{"compound": "I30Pb8S5Sn12", "space_group": "Cmc21", "method": "ML-HSE06", "estimated band gap [eV]": 2.11}
{"compound": "Cs6MgS4", "space_group": "P63mc", "method": "ML-HSE06", "estimated band gap [eV]": 2.92}
{"compound": "NiPd5Se8", "space_group": "P-3m1", "method": "ML-HSE06", "estimated band gap [eV]": 0.00}
{"compound": "Ge2O11V6", "space_group": "C2/m", "method": "ML-HSE06", "estimated band gap [eV]": 1.15}
{"compound": "AsFeO8V2", "space_group": "P21/m", "method": "ML-HSE06", "estimated band gap [eV]": 2.83}
{"compound": "Hf3SeS2O3", "space_group": "P1", "method": "ML-HSE06", "estimated band gap [eV]": 2.56}
{"compound": "Bi2TeZr6", "space_group": "Amm2", "method": "ML-HSE06", "estimated band gap [eV]": 0.00}
{"compound": "Hf6Mo11O48Ru", "space_group": "Cm", "method": "ML-HSE06", "estimated band gap [eV]": 2.44}
{"compound": "Cs8InAg7Mo7WI48", "space_group": "Cmme", "method": "ML-HSE06", "estimated band gap [eV]": 0.73}
{"compound": "ordered BaCaIn2Se2.5S2.5", "space_group": "P21/m", "method": "ML-HSE06", "estimated band gap [eV]": 2.23}
{"compound": "B11Be5FLa4O27", "space_group": "P1", "method": "ML-HSE06", "estimated band gap [eV]": 7.04}
{"compound": "Br4CuK2", "space_group": "P4/mmm", "method": "ML-HSE06", "estimated band gap [eV]": 2.22}
{"compound": "Sn3Ir2S3", "space_group": "R-3", "method": "ML-evGW0", "estimated band gap [eV]": 1.47}
{"compound": "ordered Y2NbSe1.5S4.5", "space_group": "Pccn", "method": "ML-HSE06 with spin-orbit coupling", "estimated band gap [eV]": 1.14}
{"compound": "Au2Cu2Fe", "space_group": "C2/m", "method": "ML-HSE06", "estimated band gap [eV]": 0.00}
{"compound": "Br6CaKY", "space_group": "P4/mmm", "method": "ML-HSE06", "estimated band gap [eV]": 5.26}
{"compound": "BaGe6O11", "space_group": "Cmc21", "method": "ML-HSE06", "estimated band gap [eV]": 4.22}
{"compound": "IrSe", "space_group": "P-3m1", "method": "ML-G0W0 with spin-orbit coupling", "estimated band gap [eV]": 0.38}
{"compound": "Br4Cs7FrI20Zr4", "space_group": "P-1", "method": "ML-HSE06", "estimated band gap [eV]": 2.80}
{"compound": "CoCs2Se2", "space_group": "Ibam", "method": "ML-HSE06", "estimated band gap [eV]": 3.03}
{"compound": "Mn4Zn6Ge5O15", "space_group": "P21/c", "method": "ML-HSE06", "estimated band gap [eV]": 2.58}
{"compound": "Lu4InN5", "space_group": "I4/m", "method": "ML-HSE06", "estimated band gap [eV]": 1.88}
{"compound": "NaTaTe2", "space_group": "P63/mmc", "method": "ML-DD-RSH-CAM with spin-orbit coupling", "estimated band gap [eV]": 0.83}
{"compound": "Bi4C5Cl5N6O10", "space_group": "P-1", "method": "ML-HSE06", "estimated band gap [eV]": 1.06}
{"compound": "ordered LuSc1.5Al1.5GaN5", "space_group": "C2/c", "method": "an ML model of an optimally tuned hybrid with spin-orbit coupling", "estimated band gap [eV]": 2.57}
{"compound": "Ca3Mn2Sn3Te8", "space_group": "R3", "method": "ML-HSE06", "estimated band gap [eV]": 1.47}
{"compound": "ordered Ba0.6Ca0.4O", "space_group": "R-3m", "method": "ML-HSE06", "estimated band gap [eV]": 3.65}
{"compound": "Co2FeNb3P3W", "space_group": "R-3m", "method": "ML-HSE06", "estimated band gap [eV]": 0.00}
{"compound": "C8H20F2CoN4O4", "space_group": "P21/c", "method": "ML-HSE06", "estimated band gap [eV]": 4.54}
{"compound": "K2In4O7", "space_group": "R3m", "method": "ML-HSE06", "estimated band gap [eV]": 2.79}
{"compound": "Br3FSr2", "space_group": "Ibam", "method": "ML-HSE06", "estimated band gap [eV]": 5.74}
{"compound": "Cs3PS4", "space_group": "Cc", "method": "ML-HSE06", "estimated band gap [eV]": 3.73}